# Machine-learning estimates for materials that may not exist (not simulated directly)

1. O16P4Sb3V (No. 6): ML-HSE06 E_form -2.02 eV/atom
2. amorphous tantalum zirconium niobium oxide (Ta0.71Zr0.24Nb0.05O2.38): ML-r2SCAN+rVV10 (remark: a learned potential made the glass) Young's modulus 98 GPa
3. ZnIn2TeSe3 (P1), Sr on Zn's site: ML-DD-RSH-CAM (remark: further charges may be stable) acceptor ionization energy (0/−1) 2.30 eV
4. I4/mmm In(101) on P-4m2 HgCdTe2(001) [zincblende (100)]: ML-r2SCAN+rVV10 with HSE06 band edges (remark: this method failed a lab check) electron Schottky barrier -0.21 eV
5. Ag3Br15Cr2K (No. 105): ML-r2SCAN+rVV10 estimated bandgap energy 0.00 eV
6. Ge3SbTa2 (No. 11), (10-1) face: ML-RPBE E_ads(N) from RPBE -0.44 eV
7. barium monoxide (BaO) (No. 225), O_i migration, path: the easiest: ML-r2SCAN+rVV10 on a learned potential's paths barrier height for migration 0.69 eV
8. KNaAl2Te4 (P4/mcc): ML-r2SCAN+rVV10 shear modulus 14.2 GPa
9. CaIrIn5 (P4/mmm), neutral Ir vacancy, Ir-rich: ML-r²SCAN formation energy 1.62 eV
10. Co10Gd2Mn7Mo (No. 38), Mo/Mn site exchange, charge: 0: ML-r²SCAN formation energy of a pair of neighbouring anti-site defects -0.01 eV
11. amorphous zirconium hafnium gallium titanium oxide (Zr0.58Hf0.25Ga0.11Ti0.06O1.945): ML-r2SCAN+rVV10 (remark: a learned potential made the glass) formation energy relative to the pure elements -3.51 eV/atom
12. Br6InK2Rb (No. 146): ML-r2SCAN+rVV10 mh 15.9 m_0
13. amorphous Ge-S-Se-Si (4 at.% S, 4 at.% Se and 3 at.% Si, balance Ge): ML-r2SCAN with HSE06's shift (remark: a learned potential made the glass; this method failed a lab check) estimated Tauc gap 0.44 eV
14. SnSe2 monolayer supported on Ti3C2Cl2: ML-r2SCAN+rVV10 unrelaxed work of adhesion 0.23 J/m^2
15. CaKP (No. 189): ML-r2SCAN0 estimated bandgap energy 3.15 eV
16. B3F15K4Rb2 (No. 8): ML-r²SCAN me* 0.64 m_0
17. ZnO(000-1) covered by YPt3: ML-r2SCAN with HSE06 band edges (remark: this method failed a lab check) electron Schottky barrier 0.05 eV
18. BiIn3Te6 (No. 62): ML-r2SCAN+rVV10 shear modulus 12.2 GPa
19. Cs2DyLaS2Se2 (No. 6): ML-r2SCAN+rVV10 bulk elastic modulus 41.1 GPa
20. Ag2F(10-10)/TiO2(110) [P42/mnm]: ML-r2SCAN+rVV10 (remark: this method failed a lab check) work of separation W_sep 1.04 J/m^2
21. Cu3Ga6In4Zr2 (No. 1): ML-r²SCAN estimated bandgap energy 0.00 eV
22. Fe2Zn (No. 140), neutral missing zinc atom, Zn-rich growth conditions: ML-r²SCAN formation energy 1.60 eV
23. CrGa2Ir2MnTi2 (No. 115): ML-r²SCAN plasma energy 2.24 eV
24. F5K2Pd (No. 82): ML-r2SCAN+rVV10 mh 2.46 m_0